A fitted model's guesses for materials that may not exist.

With ML-r²SCAN, we obtain for Y$_{3}$ScTaGe$_{3}$ (P$\bar{4}$m2) an intrinsic resistivity at 300 K of 80 μΩ cm.
Calculations on Dy$_{2}$V$_{3}$Ga$_{3}$Ni$_{12}$Pb (P4/mbm) with ML-r²SCAN yield an intrinsic resistivity at 300 K of 88 μΩ cm.
Calculations on MnFe$_{7}$SiPd$_{7}$ (Cmcm) with ML-r²SCAN yield an intrinsic resistivity at 300 K of 11.6 μΩ cm.
With ML-PBEsol with spin–orbit coupling, we obtain for PaSe2 (F-43m) an intrinsic resistivity at 300 K of 136 μΩ cm.